Surrogate-model predictions

estimated r2SCAN gives substitutional I on the C sublattice diffusing with a C vacancy in charge state 0 in C in Fd-3m (diamond-cubic) an energy barrier for diffusion (excluding formation) of 9.49 eV.
ML-estimated HSE06 gives P migration by the vacancy mechanism in Y2O3 in Ia-3 (bixbyite, on O's site, paired with a vacancy of O, charge -1) a migration barrier of 2.92 eV.
estimated HSE06 predicts that a Ga atom occupying a Be site paired with an O atom occupying a Be site in wurtzite BeO (remark: shallow levels aren't counted) has a -3/-5 level relative to the VBM of 8.9 eV.
ML-HSE06 gives a complex of an interstitial vanadium atom and scandium at a substitutional site in diamond cubic silicon a binding energy (isolated defects minus complex) for neutral defects of 1.76 eV.
ML-predicted HSE06 gives Te on O's site next to Zn on Ga's site in β-Ga2O3 in C2/m (remark: shallow levels aren't counted) a transition level for +5/+3 relative to the VBM of 1.01 eV.
surrogate HSE06 gives Hf substituting for W in the first coordination shell of one Be atom in place of a host W atom in 2H-WSe2 in P63/mmc (remark: shallow levels aren't counted) a (-2/-3) level measured from the valence band maximum of 1.29 eV.
surrogate r2SCAN predicts that S_i^-2 in rhombohedral LaAlO3 has a hopping barrier for long-range diffusion of 1.46 eV.
surrogate HSE06 gives the Hf vacancy paired with a V_Zr vacancy in Hf0.5Zr0.5O2 in hafnia's polar orthorhombic form, with Hf and Zr in alternate (001) planes (remark: shallow levels aren't counted) a E_C − ε(-3/-4) of 3.45 eV.
ML-predicted HSE06 predicts that an extra Ni atom between lattice sites as a nearest neighbour of substitutional Ti on the Mg site in rock-salt MgO has a binding energy evaluated at the valence band's top of -2.28 eV.
surrogate HSE06 predicts that a Li atom at an interstitial site beside C in place of one Si atom in α-quartz SiO2 has an energy released by the reaction C_Si(0) + Li_i(-1) → C_Si–Li_i(-1) of 2.17 eV.
ML-predicted HSE06 predicts that Re_B with a neighbouring V_B with charge -4 in cubic BN has a migration barrier of 3.46 eV.
ML-HSE06 gives a single Li interstitial and one Re atom in place of a host Mo atom on neighbouring sites in bulk 2H-MoS2 (remark: shallow levels aren't counted) a thermodynamic charge transition level (+1/0) from the valence band of 1.38 eV.
ML-predicted HSE06 gives diffusing La interstitials carrying total charge +3 in GaSb (zinc-blende) an activation energy for migration of 1.39 eV.
estimated HSE06 predicts that Ti on Sc's site next to interstitial vanadium (V, which isn't a vacancy) in cubic Sc2O3 in Ia-3 has a binding energy Eb (isolated defects minus complex) for Ti_Sc¹⁺ + vanadium_i¹⁺ → (Ti_Sc–vanadium_i)²⁺ of 0.19 eV.
ML-predicted HSE06 gives the Cu interstitial in the first coordination shell of a single Fe interstitial in baddeleyite-type HfO2 (remark: shallow levels aren't counted) a transition level below conduction band (+2/+1) of 2.42 eV.
ML-predicted HSE06 gives In at a site normally held by Al paired with the V_Al defect at nearest-neighbour distance in wurtzite AlN a binding energy in the neutral charge state of 0.09 eV.